# Predictions of a model fitted to DFT for real and hypothetical materials (not simulated directly)

Q: What does ML-DFT (r2SCAN) give for La2RhGa7 (P-4m2)?
A: The G is 36 GPa.

Q: What does ML-DFT (r2SCAN) give for orthorhombic NbAl₃FeAgIr (Pnma)?
A: The G is 74 GPa.